ML estimates.

Within ML-r2SCAN meta-GGA, Co0.85Y0.15 metallic glass (remark: a learned potential made the glass) is found to have a mass density of 7.74 g cm⁻³.

Within ML-r²SCAN+rVV10 with HSE06 band edges, v_Se in monoclinic AuAlSe2 (space group C2) (in the growth limit that most favours this defect) (remark: further charges may be stable) is found to have a formation energy ΔE_f with the Fermi level at the center of the bandgap of 2.23 eV.

Within ML-r²SCAN+rVV10, the (10-11) surface of Cs3K2At9 (space group R-3c) is found to have a surface formation energy of 0.19 J/m^2.

Within ML-r²SCAN+rVV10, BL ScPS4 (remark: this method failed a lab check) is found to have a work of adhesion of 0.229 J/m^2.